Crystal & Functional & Φ(film) − Φ(substrate) [eV] \\
\hline
strontium (0001) grown on PdGa (100) & ML-r2SCAN+rVV10 & -1.72 \\
ditantalum nitride (11-2-1) grown on ruthenium (10-10) & ML-r2SCAN+rVV10 & -0.62 \\
Pnma TiSi(001) on Im-3m W(111) & ML-r2SCAN+rVV10 & -0.30 \\
nickel nitride (0001) grown on terbium (10-11) & ML-r2SCAN+rVV10 & 2.20 \\